Compound & Space group & System & Theory & Remark & Result \\
\hline
InGa3O6 & P-1 & interstitial H & an ML model of the study of a defect (r2SCAN, against HSE06's band edges) & further charges may be stable & energy of formation of the defect with the Fermi energy at the gap centre, in the growth limit that favours it -0.3 eV \\
CaZnOSe & Pnma & - & ML-r2SCAN+U & - & effective hole mass 0.8 m0 \\
Bi3AlS6 & P21/m & - & ML-r2SCAN+rVV10 & - & m$_e$* 0.5 m0 \\
In0.75Ga0.25As/Zn0.375Cd0.25Mg0.375Se0.875Te0.125 on InP(001) & - & - & ML-HSE06 + spin-orbit coupling & this method failed a lab check & valence band offset E$_v$(In$_{0.75}$Ga$_{0.25}$As) − E$_v$(Zn$_{0.375}$Cd$_{0.25}$Mg$_{0.375}$Se$_{0.875}$Te$_{0.125}$) 1.0 eV \\
YbMgHf$_2$Te$_6$ & No. 12 & - & ML-HSE06 & - & predicted E$_{gap}$ 0.6 eV \\
Ta$_6$Cr$_5$Mn & No. 71 & (010) face & an ML model of the study of adsorption in HSE06 (starting from r2SCAN's structures) & - & energy of hydrogen adsorption with the Heyd–Scuseria–Ernzerhof (HSE06) functional -1.1 eV \\
NiAu12Zn3 & P4/mmm & - & ML-r2SCAN & - & Drude plasma frequency 6.3 eV \\
In2Te2Se & Imm2 & (031) surface, from the bulk band edges & ML-HSE06 & - & E$_{vac}$ − E$_{VBM}$ 6.2 eV \\